# Approximate values from a learned model for materials that may not exist (not first-principles results)

Mo8Si15 (space group I4/mmm), neutral Mo vacancy, Mo-rich by ML-r²SCAN → ΔEf 3.1 eV
β-(Al0.75Ga0.25)2O3/β-AlIn0.25Ga0.75O3 heterojunction on a (010) β-Al1.25In0.25Ga0.5O3 substrate by an ML model of a dielectric-dependent hybrid with spin–orbit coupling (remark: this method failed a lab check) → ΔEc (second layer relative to the first layer) -0.9 eV
CaSe2 (space group C2/c) by ML-r2SCAN+rVV10 → electron band mass 0.23 m0
a-Ca-Sc-Zr-O (cation ratio Ca:Sc:Zr = 52:39:9) by ML-r2SCAN+rVV10 (remark: a learned potential made the glass) → E 96 GPa
Fe3Cr15Cs2Se6S20 (space group P-4m2) by ML-r²SCAN → incompressibility 51 GPa
Cd3ZnTe4 (space group P-43m), interstitial Te by ML-HSE06 (remark: further charges may be stable) → trap level Et − Ev (+1/0) 0.3 eV
Hg4Cd6Be2Mg3Te15 (space group P6_3/mmc) by ML-r²SCAN → εs 13
AgDyCa2PF5 (space group P-1) by ML-r²SCAN → formation energy from the elements -3.3 eV/atom